At the ML-r2SCAN meta-GGA level, the (100) surface of CrAg3F20 in P-4 (from the bulk band edges) shows an E_vac − E_VBM of 9.4 eV.

At the ML-r2SCAN, quasi-harmonic to first order level, V12MoAu3 in Pmmm shows a r2SCAN-calculated average linear thermal expansivity at T = 300 K of 8 ppm/K.

According to ML-r2SCAN meta-GGA, Tb7YCu7Sb8(01-15) in R3m has an E_surf of 1.1 J/m².

According to ML-HSE06 hybrid DFT, V_Cu in CZSiS (Cu2ZnSiS4) in I-42m (remark: further charges may be stable) has a (0/-1) level relative to the valence band maximum of 0.1 eV.

According to ML-r2SCAN meta-GGA, crystalline W3ScN4 on amorphous HfSiO4 (remark: a learned potential made the glass; this method failed a lab check) has an EWF of 4.6 eV.

According to ML-HSE06 hybrid DFT, BaBe2ZnTe4 in I-4 has a predicted bandgap of 1.8 eV.

At the ML-r2SCAN+rVV10 level, Rb2Mg3Cl8 in C2/m (remark: without LO-TO splitting) shows a highest optical phonon frequency at Γ of 330 cm^-1.

According to ML-r2SCAN meta-GGA, C5H6N10O in P21/m (remark: without LO-TO splitting) has a highest optical phonon frequency at Γ of 3527 cm^-1.

At the ML-HSE06 hybrid DFT level, CsPu2Cl7 in Cmmm shows a predicted bandgap of 3.4 eV.

At the ML-HSE06 hybrid DFT level, H16C20N2O5 in P-1 shows a predicted bandgap of 2.9 eV.

At the ML-r2SCAN+U level, Ca2Al2Co8O17 in Pnma shows a hole effective mass of 11 m₀.

According to ML-r2SCAN+rVV10, Na3InGa6Sb6As4(-112) in P-1 has an E_surf of 0.6 J/m².

At the ML model of a dielectric-dependent hybrid + spin-orbit coupling level, SrHf0.25Ge0.75O3/AgNb0.75Sb0.25O3 on SrTiO3(001) (remark: this method failed a lab check) shows a valence band step from AgNb0.75Sb0.25O3 to SrHf0.25Ge0.75O3 of -0.7 eV.

At the ML-r2SCAN with HSE06 band edges level, the Nb4N5/c-BN (110) interface (remark: this method failed a lab check) shows an n-type Schottky barrier of 2.9 eV.

According to ML-r2SCAN meta-GGA, NaCuTlF6 in Imm2 has a hole effective mass of 8 m₀.

At the ML-HSE06 hybrid DFT level, Ni11O10 in P-3m1 shows a high-frequency dielectric constant ε_∞ of 5.5.

At the ML-HSE06 + spin-orbit coupling level, the InxAl1−xSb (x = 0.1875)/InxAl1−xAs (x = 0.4375) interface, coherently strained to (110)-oriented CdSe0.5Te0.5 (remark: this method failed a lab check) shows a conduction band step from In0.1875Al0.8125Sb to In0.4375Al0.5625As of -1.2 eV.

At the ML-r2SCAN, quasi-harmonic to first order level, TlPbO3 in Pm-3m shows a r2SCAN-calculated average linear thermal expansivity at T = 300 K of 14 ppm/K.

According to ML-HSE06 hybrid DFT, BaAg2Se2 in I4/mmm has a predicted bandgap of 1.5 eV.

At the ML-r2SCAN, quasi-harmonic to first order level, LaB2C14 in C2/c shows a r2SCAN-calculated average linear thermal expansivity at T = 300 K of 4 ppm/K.

At the ML-r2SCAN+rVV10 level, monolayer WSi2N4 supported on Ta (111) shows an unrelaxed work of separation W_sep of 0.5 J/m².

At the ML-revTPSS level, W3B5 in P-62m shows a predicted bandgap of 0.0 eV.

According to ML-r2SCAN meta-GGA, Sr2Pd4Zn5(011) in Fmmm has a vacuum work function of 3.3 eV.

At the ML-r2SCAN with hybrid band edges level, Sc0.5Ti0.5O1.07N0.46 on a SiGe substrate (remark: a learned potential made the glass; this method failed a lab check) shows a conduction-band offset ΔE_c (Sc0.5Ti0.5O1.07N0.46 relative to SiGe) of 0.6 eV.

At the ML-HSE06 on a learned potential's paths level, V_Sr migration in Sr3ScRhO6 in R-3c (ion charge: 2, path: the easiest) shows an activation energy for migration of 1.7 eV.

According to ML-r2SCAN meta-GGA, Pt2RhY in I4/mmm has a plasma energy of 4.8 eV.

At the ML-r2SCAN meta-GGA level, FeAl5(111) in Cmmm shows a vacuum work function of 4.2 eV.

According to ML-HSE06 + spin-orbit coupling, the AlxGa1−xSb (x = 0.9375)/AlxGa1−xSb (x = 0.625) interface, coherently strained to (001)-oriented AlSb (remark: this method failed a lab check) has a valence band step from Al0.625Ga0.375Sb to Al0.9375Ga0.0625Sb of -0.2 eV.

At the ML-r2SCAN+rVV10 level, amorphous Sn21Sb55Te24 (remark: a learned potential made the glass) shows a modulus of elasticity of 31 GPa.

According to ML-r2SCAN meta-GGA, KCe3Pt8(01-12) in R3m has an E_surf of 1.2 J/m².

According to ML-HSE06 + spin-orbit coupling, the InxAl1−xP (x = 0.6875)/GaAs interface, coherently strained to (110)-oriented GaAs (remark: this method failed a lab check) has a conduction band step from In0.6875Al0.3125P to GaAs of -0.2 eV.

According to ML-r2SCAN+rVV10, SrBaSZn in R3m has a plasma energy of 2.0 eV.